A fitted model's guesses for possibly hypothetical materials

Task: estimate the ML-GW (G₀W₀@HSE06) result for ordered BaSr0.25Ca0.75GaSiN in P-1, triclinic.
Answer: estimated E_g 0.46 eV

Task: estimate the ML-HSE06 result for Na2YCaS4 in P2/m.
Answer: estimated E_g 0.00 eV

Q: What does ML-HSE06 give for Ni3PtO8 in P4332?
A: The estimated E_g is 2.45 eV.

Q: What does ML-HSE06 give for BiEr2Ba4AsO12 in I-42m, tetragonal (remark: 4f levels left out)?
A: The estimated E_g is 3.06 eV.

Task: estimate the ML-DD-RSH-CAM with spin-orbit coupling result for C13H13N3O4 in Pc, monoclinic.
Answer: estimated E_g 4.48 eV

Task: estimate the ML-HSE06 result for Zn3(AlS3)(CS3)(SH) in P1.
Answer: estimated E_g 3.16 eV

Q: What does ML-HSE06 give for TlCaSn2S6O24 in R3, rhombohedral?
A: The estimated E_g is 1.95 eV.

Task: estimate the ML-HSE06 result for MoBaO4 in I4_1/a, tetragonal.
Answer: estimated E_g 5.65 eV

Task: estimate the ML-HSE06 result for Ca4As2S in I-42d, tetragonal.
Answer: estimated E_g 2.28 eV

Q: What does ML-HSE06 give for Sb2HgB8N8 in R-3m, rhombohedral?
A: The estimated E_g is 0.41 eV.

Q: What does ML-HSE06 give for CsNiScSe3 in Cmcm?
A: The estimated E_g is 1.51 eV.

Q: What does ML-DD-r2SCANH with spin-orbit coupling give for Hg3Lu2Rb4As2Se5 in Pm, monoclinic?
A: The estimated E_g is 1.33 eV.